{"formula": "a-La0.62Si0.38O0.78N0.61", "xc": "ML-r²SCAN with HSE06's shift", "remark": "a learned potential made the glass; this method failed a lab check", "estimated optical gap E_opt from Tauc extrapolation [eV]": 3.56}